formula  symmetry  method  plasma frequency [eV]
tetragonal CaCu2P2  I4/mmm  ML-r2SCAN meta-GGA  3.46
Ta2PdSe2S4  C2/m  ML-r2SCAN+rVV10  1.76